- orthorhombic Pt-Mn compound PtMn3 in Pnma, No. 62: ML-r²SCAN heat of formation -0.4 eV per atom